Ag2 Cu1 Mg3 S9 Sc3 (Cc)
functional: ML-r2SCAN+rVV10 and r2SCAN
largest squared thickness coupling factor: 1.00 %

LiMgN (F-43m)
functional: ML-r2SCAN
largest squared thickness coupling factor: 0.35 %

Ca1 Na2 O3 (Pnn2)
functional: ML-r2SCAN
largest squared thickness coupling factor: 0.95 %

Na3Nb3O6(BO3)2 (P31m)
functional: ML-r2SCAN
largest squared thickness coupling factor: 27.99 %

Ba5 La1 O12 Sc1 Sr2 (P3)
functional: ML-r2SCAN
largest squared thickness coupling factor: 1.69 %

Ag1 Ca1 F6 Ga1 (P4₂nm)
functional: ML-r2SCAN
largest squared thickness coupling factor: 0.09 %

Re1 S4 W1 (P6̄m2)
functional: ML-r2SCAN+rVV10 and r2SCAN
largest squared thickness coupling factor: 0.02 %

Ag3 Ge1 H7 (Cm)
functional: ML-r2SCAN
largest squared thickness coupling factor: 3.18 %

H1 Nb1 O6 W1 (P4̄2₁m)
functional: ML-r2SCAN
largest squared thickness coupling factor: 0.72 %

CuTaWO7 (Cc)
functional: ML-r2SCAN
largest squared thickness coupling factor: 4.98 %

melilite-type Tm₂Be₂GeO₇
functional: ML-r2SCAN
largest squared thickness coupling factor: 0.22 %

Al3 N1 O14 Si2 Sr3 (P321)
functional: ML-r2SCAN
largest squared thickness coupling factor: 1.60 %

Ag1 S2 Sc1 (P6̄2m)
functional: ML-r2SCAN
largest squared thickness coupling factor: 0.55 %

S11 Sn3 W4 (P3)
functional: ML-r2SCAN
largest squared thickness coupling factor: 1.19 %

Cs1 H4 Li1 Mg1 (Pm)
functional: ML-r2SCAN
largest squared thickness coupling factor: 1.54 %

Mn1 O2 Te1 (P4̄2₁m)
functional: ML-r2SCAN+U and HSE06
largest squared thickness coupling factor: 2.45 %

B1 Be2 F2 N1 O3 Rb4 (R3)
functional: ML-r2SCAN+rVV10 and r2SCAN
largest squared thickness coupling factor: 0.28 %

Ba1 Ga1 H5 (Pna2₁)
functional: ML-r2SCAN
largest squared thickness coupling factor: 3.82 %

langasite-type Sr₃Ga₃NbSi₂O₁₄
functional: ML-r2SCAN
largest squared thickness coupling factor: 0.97 %

cubic Na₃PS₄
functional: ML-r2SCAN
largest squared thickness coupling factor: 10.20 %

Be1 Mg1 Te2 (P1)
functional: ML-r2SCAN
largest squared thickness coupling factor: 0.17 %

FeMg7Te8 (P3m1)
functional: ML-r2SCAN
largest squared thickness coupling factor: 0.81 %

Ag1 In1 Se5 Zn3 (P1)
functional: ML-r2SCAN
largest squared thickness coupling factor: 0.19 %

As3 Ca4 O21 Pa3 Sr2 (I4̄)
functional: ML-r2SCAN and HSE06
largest squared thickness coupling factor: 0.77 %

Zn2AsPO7 (Cm)
functional: ML-r2SCAN and HSE06
largest squared thickness coupling factor: 9.60 %

Al4 Ni1 O8 Zn1 (R3m)
functional: ML-r2SCAN+U and HSE06
largest squared thickness coupling factor: 0.28 %

Na2Be3Zn8Se3S9 (P3m1)
functional: ML-r2SCAN
largest squared thickness coupling factor: 0.65 %

H1 Na3 O1 S4 W1 (Pmn2₁)
functional: ML-r2SCAN+rVV10 and r2SCAN
largest squared thickness coupling factor: 1.05 %

Ga7 O28 Si8 W1 (P1)
functional: ML-r2SCAN
largest squared thickness coupling factor: 0.30 %

Ag2 Mg1 S4 Sn1 (Pc)
functional: ML-r2SCAN+rVV10 and r2SCAN
largest squared thickness coupling factor: 2.47 %

ordered Cd₀.₅Mg₀.₅Se₀.₅S₀.₅ (R3m)
functional: ML-r2SCAN
largest squared thickness coupling factor: 1.49 %

Al4 Ca1 O8 Pb1 (Imm2)
functional: ML-r2SCAN
largest squared thickness coupling factor: 8.03 %